{"compound": "WSc6O12(0001) surface", "space_group": "R-3, No. 148", "system": "from the bulk band edges", "method": "ML-HSE06", "IP [eV]": 7.73}
{"compound": "Hf3Sb/amorphous hafnium oxide interface, interfacial oxygen 4.5 nm⁻²", "method": "ML-r2SCAN", "remark": "a learned potential made the glass; this method failed a lab check", "Φ_m,eff [eV]": 3.53}
{"compound": "Mo4Mn3Ba8O24", "space_group": "P1, No. 1", "method": "ML-r2SCAN+U", "ΔE_f [eV/atom]": -2.68}
{"compound": "Bi0.5La0.5ScO3/KSb0.25Nb0.75O3 interface on Ba0.5Sr0.5Hf0.25Sn0.75O3(001)", "method": "an ML model of a dielectric-dependent hybrid+SOC", "remark": "this method failed a lab check", "valence-band edge of La0.5Bi0.5ScO3 above that of KNb0.75Sb0.25O3 [eV]": 0.74}
{"compound": "ScSiTe3", "space_group": "R-3", "method": "ML-r2SCAN+rVV10", "elastic shear modulus [GPa]": 17.1}
{"compound": "Sn2Al5NaTeAs4", "space_group": "P63mc, No. 186", "method": "ML-r2SCAN+rVV10", "direction-averaged phonon thermal conductivity of the isotopically pure crystal at room temperature from the Boltzmann transport equation with r2SCAN [W m⁻¹ K⁻¹]": 9.4}
{"compound": "InAu2Mg(001) surface", "space_group": "I4/m, No. 87", "method": "ML-r2SCAN", "WF [eV]": 4.26}
{"compound": "single-layer gallium telluride contacted by rhodium(110)", "method": "ML-r2SCAN+rVV10", "unrelaxed separation energy per unit area [J m-2]": 1.67}
{"compound": "LTT NiPr2O4", "system": "Zr substituting for Pr (Zr_Pr)", "method": "ML-r2SCAN with HSE06 band edges", "remark": "further charges may be stable; 4f levels left out", "(+1/0) defect level above the top of the valence band [eV]": 3.19}
{"compound": "amorphous Mg83W17", "method": "ML-r2SCAN", "remark": "a learned potential made the glass", "ρ [g/cm³]": 3.79}
{"compound": "Al3IrY4", "space_group": "Pmm2, No. 25", "method": "ML-r2SCAN", "elastic shear modulus [GPa]": 30.6}
{"compound": "RuTi2TaSr2NO8(151) surface", "space_group": "Cmmm, No. 65", "method": "ML-r2SCAN", "WF [eV]": 3.73}
{"compound": "CrMgSr2TeO8(01-11) surface", "space_group": "P-3m1, No. 164", "system": "from the bulk band edges", "method": "ML-r2SCAN", "IP [eV]": 4.88}
{"compound": "Mg2PdCu", "space_group": "P4/mmm", "method": "ML-r2SCAN", "plasma energy [eV]": 7.74}
{"compound": "BiRuSe", "space_group": "P21/c", "system": "Sb on Se's site", "method": "ML-DD-RSH-CAM", "remark": "further charges may be stable", "(+1/0) defect level above the top of the valence band [eV]": 0.13}
{"compound": "ruthenium(0001)/magnesium fluoride (110) interface", "method": "ML-r2SCAN+rVV10 with HSE06 band edges", "barrier height Φ_Bn [eV]": 3.10}
{"compound": "Pt2BaO5", "space_group": "P-6m2, No. 187", "method": "ML-r2SCAN+U", "elastic shear modulus [GPa]": 37.3}
{"compound": "cubic boron arsenide (110)/tetragonal lutetium phosphate (100)", "method": "ML-r2SCAN+rVV10 with HSE06 band edges", "valence-band edge of BAs above that of LuPO4 [eV]": 4.51}
{"compound": "In0.4375Ga0.5625As0.75P0.25/In0.1875Al0.0625Ga0.75As0.5Sb0.5 on InP(001)", "method": "ML-HSE06+SOC", "remark": "this method failed a lab check", "valence-band edge of In0.4375Ga0.5625As0.75P0.25 above that of In0.1875Al0.0625Ga0.75As0.5Sb0.5 [eV]": -0.45}
{"compound": "Bi4AuPd", "space_group": "P21/c, No. 14", "system": "migration of the Bi vacancy, path: the easiest", "method": "ML-r2SCAN+rVV10 on a learned potential's paths", "migration energy barrier [eV]": 0.74}
{"compound": "Cs2ZnTe2", "space_group": "P-4m2", "system": "(001) surface", "method": "ML-r2SCAN+rVV10", "IP [eV]": 2.30}
{"compound": "CsAs2Se3", "space_group": "Pnma, No. 62", "system": "F substituting for Se (F_Se)", "method": "ML-HSE06", "remark": "further charges may be stable", "(+1/0) defect level above the top of the valence band [eV]": 1.34}
{"compound": "GdAlTl3HCl8", "space_group": "Cmc21", "method": "ML-r2SCAN+rVV10", "electron band mass [mₑ]": 11.4}
{"compound": "amorphous Te14Si3Se83", "method": "ML-r2SCAN+D3", "remark": "a learned potential made the glass", "formation energy per atom [eV/atom]": 0.04}